Rough figures, taken from calculations and perturbed at random

With approximate HSE06, we obtain for a complex of Hf on the Ga site and N replacing an O atom in β-Ga2O3 a +3/+2 thermodynamic level (from VBM) of 1.28 eV.

Calculations on the nearest-neighbour pair of the Ti-on-Hf substitution and the Zr-on-Hf substitution in ferroelectric orthorhombic HfO2 with approximate HSE06 yield a transition level above valence band (0/-1) of 3.98 eV.

Calculations on Li on Ga's site next to interstitial F in wurtzite GaN [P63mc] with approximate HSE06 (remark: Li_Ga–F_i(0) can rearrange into a lower defect; Li_Ga–F_i can rearrange into a lower defect) yield a ε(0/-1) − E_V of 1.28 eV.

With approximate HSE06, we obtain for a single N atom replacing O directly beside Mg on the Hf sublattice in Hf0.5Zr0.5O2 in hafnia's polar orthorhombic form, with Hf and Zr in alternate (001) planes a +3/+2 level, VBM-referenced of 1.02 eV.

Calculations on Mg at a site normally held by Si and the Mg_Si substitutional defect side by side in 4H-SiC [P63mc] with approximate HSE06 (remark: Mg_Si–Mg_Si can rearrange into a lower defect) yield a -2/-3 level, VBM-referenced of 1.34 eV.

Calculations on F on O's site next to Sc on Mg's site in rock-salt MgO with approximate HSE06 yield a +2/+1 thermodynamic level (from VBM) of 5.97 eV.

With approximate HSE06, we obtain for Ge at an Al site paired with a H interstitial in w-AlN a transition level above valence band (+2/0) of 3.05 eV.